- SrSiGe₃ (space group I4mm): ML-PBEsol with spin–orbit coupling resistivity ρ at 300 K 21 uOhm cm
- Zn₃PdTb₃Ge₂ (space group P6̄2m): ML-r2SCAN resistivity ρ at 300 K 70 uOhm cm
- CuS₂ (space group P3̄m1): ML-PBEsol with spin–orbit coupling resistivity ρ at 300 K 23 uOhm cm
- RuLa (space group Pm3̄m): ML-r2SCAN resistivity ρ at 300 K 22 uOhm cm
- ZnPdDy₂ (space group P2₁/m): ML-r2SCAN resistivity ρ at 300 K 49 uOhm cm
- Sn₃AuSr (space group R3): ML-PBEsol with spin–orbit coupling resistivity ρ at 300 K 49 uOhm cm
- Ir₇Nb (space group P4/mmm): ML-r2SCAN resistivity ρ at 300 K 12 uOhm cm
- Ir₂AgIn₅La₅ (space group Amm2): ML-PBEsol resistivity ρ at 300 K 102 uOhm cm